Estimated by a model fitted to DFT

α-Al2O3 (R-3c), Se on O's site next to Zn on Al's site by surrogate DFT-HSE06 → E_b for (Se_O–Zn_Al) (q = -1) formed from Se_O (q = 0) + Zn_Al (q = -1) (isolated defects minus complex) 0.3 eV
4H-SiC, B_C–Fe_i center by ML-estimated DFT-HSE06 → E_b for neutral pair from neutral constituents (isolated defects minus complex) 2.6 eV
monoclinic HfO2 (P21/c), Ru interstitial migration, 1+ charge state by ML-DFT-HSE06 → migration barrier 3.21 eV